Neural-network predictions

When amorphous La53Zr20Al18Hf9 oxide is calculated with ML-r²SCAN+rVV10 (remark: a learned potential made the glass), the energy of formation is -3.66 eV/atom. We ran ML-r²SCAN on amorphous Ti63Cu22Ni15 (remark: a learned potential made the glass) and found that its energy of formation is -0.06 eV/atom. When amorphous S38Sb29Ge23Si10 is calculated with ML-r²SCAN+rVV10 (remark: a learned potential made the glass), the energy of formation is -0.21 eV/atom. When amorphous SnO2-SiO2-Ta2O5 (42.7 mol% SiO2 and 12.4 mol% Ta2O5, balance SnO2) is calculated with ML-r²SCAN+rVV10 (remark: a learned potential made the glass), the energy of formation is -2.45 eV/atom. We ran ML-r²SCAN+rVV10 on amorphous Ta63Zn37 oxide (remark: a learned potential made the glass) and found that its energy of formation is -2.67 eV/atom. When amorphous Si44B35Li21 oxide is calculated with ML-r²SCAN+rVV10 (remark: a learned potential made the glass), the energy of formation is -2.75 eV/atom. When amorphous B2O3-Al2O3-SiO2 (36.3 mol% B2O3 and 25 mol% Al2O3, balance SiO2) is calculated with ML-r²SCAN+rVV10 (remark: a learned potential made the glass), the energy of formation is -2.81 eV/atom. We ran ML-r²SCAN+rVV10 on amorphous Al50Hf30La14Zr6 oxide (remark: a learned potential made the glass) and found that its energy of formation is -3.50 eV/atom. When amorphous In80Hf11Zn9 oxide is calculated with ML-r²SCAN+rVV10 (remark: a learned potential made the glass), the energy of formation is -2.02 eV/atom. We ran ML-r²SCAN+rVV10 on amorphous S38Sb28Hf22Te12 (remark: a learned potential made the glass) and found that its energy of formation is -0.73 eV/atom. When amorphous Ta58Pb26S16 is calculated with ML-r²SCAN+rVV10 (remark: a learned potential made the glass), the energy of formation is -0.06 eV/atom. We ran ML-r²SCAN+rVV10 on amorphous Sc2O3/B2O3-doped BaO (17.8 mol% Sc2O3 and 4.9 mol% B2O3) (remark: a learned potential made the glass) and found that its energy of formation is -3.20 eV/atom. When Cu54Y46 glass is calculated with ML-r²SCAN (remark: a learned potential made the glass), the energy of formation is -0.14 eV/atom. When amorphous Zr73Co27 oxide is calculated with ML-r²SCAN+rVV10 (remark: a learned potential made the glass), the energy of formation is -3.28 eV/atom. When amorphous C55O19Si16N10 (mass density 2.438 g cm⁻³) is calculated with ML-r²SCAN+rVV10 (remark: a learned potential made the glass), the energy of formation is -0.47 eV/atom. We ran ML-r²SCAN+rVV10 on amorphous Sb36As34Te24Ge6 (remark: a learned potential made the glass) and found that its energy of formation is 0.09 eV/atom. We ran ML-r²SCAN+rVV10 on amorphous La72Al28 oxynitride with 35% N (remark: a learned potential made the glass) and found that its energy of formation is -2.77 eV/atom. We ran ML-r²SCAN on amorphous Y65N27Ta4W4 (remark: a learned potential made the glass) and found that its energy of formation is -0.71 eV/atom. When amorphous SiO2-CaO-TiO2-HfO2 (29 mol% CaO, 26 mol% TiO2 and 11 mol% HfO2, balance SiO2) is calculated with ML-r²SCAN+rVV10 (remark: a learned potential made the glass), the energy of formation is -3.30 eV/atom. When amorphous Se46Te30Ge24 is calculated with ML-r²SCAN+rVV10 (remark: a learned potential made the glass), the energy of formation is -0.09 eV/atom. We ran ML-r²SCAN on Fe66Ir19Nb15 glass (remark: a learned potential made the glass) and found that its energy of formation is 0.03 eV/atom. When amorphous Si72Co23B5 is calculated with ML-r²SCAN (remark: a learned potential made the glass), the energy of formation is 0.07 eV/atom. When amorphous Sn44Zn22Ge20W14 oxide is calculated with ML-r²SCAN+rVV10 (remark: a learned potential made the glass), the energy of formation is -1.79 eV/atom. We ran ML-r²SCAN+rVV10 on amorphous Nb2O5-La2O3-Bi2O3-SiO2 (20 mol% La2O3, 18.2 mol% SiO2 and 12.7 mol% Bi2O3, balance Nb2O5) (remark: a learned potential made the glass) and found that its energy of formation is -2.93 eV/atom. When Co59Sr29Fe12 glass is calculated with ML-r²SCAN (remark: a learned potential made the glass), the energy of formation is 0.15 eV/atom. When amorphous Hf52Te33Ti15 oxide is calculated with ML-r²SCAN+rVV10 (remark: a learned potential made the glass), the energy of formation is -2.80 eV/atom. We ran ML-r²SCAN+rVV10 on amorphous Sr57La24Zr14Hf5 oxide (remark: a learned potential made the glass) and found that its energy of formation is -3.34 eV/atom. We ran ML-r²SCAN+rVV10 on amorphous In44Ga37W19 oxide (remark: a learned potential made the glass) and found that its energy of formation is -1.97 eV/atom. We ran ML-r²SCAN+rVV10 on amorphous TiO2/BaO/Al2O3-doped ZrO2 (12.2 mol% TiO2, 4.1 mol% BaO and 2 mol% Al2O3) (remark: a learned potential made the glass) and found that its energy of formation is -3.61 eV/atom. When amorphous Se65Ge29Sb6 is calculated with ML-r²SCAN+rVV10 (remark: a learned potential made the glass), the energy of formation is -0.19 eV/atom. When amorphous C46Si22O20H12 (mass density 2.606 g cm⁻³) is calculated with ML-r²SCAN+rVV10 (remark: a learned potential made the glass), the energy of formation is -0.49 eV/atom. We ran ML-r²SCAN+rVV10 on amorphous Te0.71Ti0.29O2 (remark: a learned potential made the glass) and found that its energy of formation is -1.71 eV/atom.